Approximate values from a learned model for materials that may not exist (not first-principles results):

With ML-r2SCAN+rVV10, we obtain for the (001) surface of CaGd2O2 [I4/mmm] a surface energy of 0.76 J/m2.
With ML-r2SCAN meta-GGA, we obtain for Ca4BiPtO [I4mm] (remark: without LO-TO splitting) a highest zone-center phonon of 348 cm-1.
Calculations on P-3c1 Mg4Ta2O9(0001) on P63/mcm Zr5Si3(10-10) with ML-r2SCAN+rVV10 (remark: this method failed a lab check) yield a work of separation of 2.19 J/m².
With ML-r2SCAN meta-GGA, we obtain for Na2ZnPtO4 [P2/c] an electronic permittivity by r2SCAN of 4.62.
Calculations on the (110) surface of Sr2Ca [I4/mmm] with ML-r2SCAN meta-GGA yield a work function of 2.71 eV.
Calculations on an iodine atom occupying an oxygen lattice site (I_O) in barium bismuthate [P21/c] (in the growth that favours it most) with ML-r2SCAN with HSE06 band edges (remark: further charges may be stable) yield a formation energy with Fermi level in mid gap of 3.80 eV.
With ML-r2SCAN meta-GGA, we obtain for the largely disordered Al3Ir/a-ZrO2 interface, with 7 O/nm² at the interface (remark: a learned potential made the glass; this method failed a lab check) an effective work function of 3.53 eV.
Calculations on a stack of two LaSe3 monolayers with ML-r2SCAN+rVV10 (remark: this method failed a lab check) yield a work of separation of 0.343 J/m².
Calculations on Ba7Y7Zn8Pd7W7 [P-1] with ML-r2SCAN meta-GGA yield a shear modulus of 19.9 GPa.
Calculations on a vacant boron site (Va_B) in Mg3B2N4 [P42/n] with ML-HSE06 hybrid DFT (remark: further charges may be stable) yield a transition level above valence band (+1/0) of 2.34 eV.
Calculations on RbAgTe3 [C2/c] with ML-r2SCAN+rVV10 yield a mean lattice thermal conductivity with one isotope of each element at 300 K by the Boltzmann equation in r2SCAN of 0.33 W/(m K).
With ML-r2SCAN meta-GGA, we obtain for non-crystalline Ge33Si16S51 (remark: a learned potential made the glass) a static dielectric constant of 11.5.
With ML-r2SCAN meta-GGA, we obtain for La3ZrTiGe3 [P-6c2] an estimated band gap of 0.00 eV.
With ML-r2SCAN meta-GGA, we obtain for the (331) surface of Re2MnIr [Fm-3m] a work function of 4.66 eV.
With ML-HSE06 hybrid DFT, we obtain for K2RbAs [P63/mmc] an estimated band gap of 0.62 eV.
Calculations on the (21-30) surface of LaPt2Se3 [P63/mmc] with ML-r2SCAN+rVV10 yield a work function of 4.61 eV.